Neural-network predictions for real and hypothetical materials (not calculations)

When NaZn2AlS4 (I-42m, tetragonal) is calculated with ML-r2SCAN, the hole effective mass in the ab plane is 1.24 mₑ.